Please note that all values here are machine-learned estimates of the indicated method's results, not actual calculations or measurements. Some random noise has been added.

In the case of the Ag_i defect placed at the Ir-on-Si (111) interface (remark: an idealized interface), the best-site segregation energy (interface minus semiconductor interior) from ML-r2SCAN meta-GGA is -2.32 eV.
Within the ML-r2SCAN meta-GGA approximation, the energy of segregation (dopant at the optimal interface site minus dopant in the semiconductor) for the Ta_i defect sitting between the NbGe2 film and the Si (001) surface (remark: an idealized interface) takes the value -2.3 eV.
Question: For the bismuth-on-Ge substitution placed at the a-La0.6Al0.4O1.5-on-Ge (001) interface (remark: an idealized interface; a learned potential made the glass), what is the dopant segregation energy in ML-r2SCAN meta-GGA? Answer: -0.49 eV.
Based on ML-r2SCAN meta-GGA, the solute segregation energy (energy with the dopant at its preferred interface site less that with it in the semiconductor) for the In/Si (110) interface with an extra titanium atom between lattice sites (remark: an idealized interface) is estimated at -1.0 eV.
